## (Ac,Na)O_x-inserted amorphous SiO2/HfO2 (inserted cations: 50% Ac, 50% Na)
ML-r²SCAN results
remark: a learned potential made the glass; this method failed a lab check; the HfO2 is largely crystalline
V_th shift: -1.18 V